Estimates, from a fitted model

ML-estimated volume modulus [gigapascals]:
GePt2, 198
Zn0.48Mg0.52O, 135
lutetium hexaboride (LuB6), 174
TcY3O8, 143
aluminum(II) oxide (AlO), 127
Ti2Pb3O7, 74
K4CeF8 (Pnma), 31.0
Zr3GeC2 (P63/mmc), 177